Surrogate-model predictions

When a single Mo atom replacing Hf adjacent to H at an interstitial site in monoclinic HfO2 is calculated with surrogate HSE06, the charge-conserving binding energy for Mo_Hf(-1) + H_i(-1) → Mo_Hf–H_i(-2) is -0.08 eV.